Estimates, from a fitted model

Columns: ML-estimated a-axis lattice constant [nm]; ML-estimated bulk modulus [GPa]; ML-estimated energy of formation [eV per atom]; ML-estimated Hill shear modulus [GPa]
La0.4Y0.6NiGe (P-62m) | 0.5048 104 -0.81 46.9
Sr3NdRhO6 (R-3c, #167) | 0.954 122 -2.82 61
CuIrSi (F-43m, #216) | 0.5522 194 -0.41 73
La0.1Nd0.9B6 (Pm-3m, #221) | 0.4215 171 -0.50 110